Neural-network predictions for real and hypothetical materials (not calculations):

[ML-r2SCAN+rVV10] sodium aluminum germanide NaAlGe5 (P1, no. 1): modulus of rigidity (G) = 39.1 GPa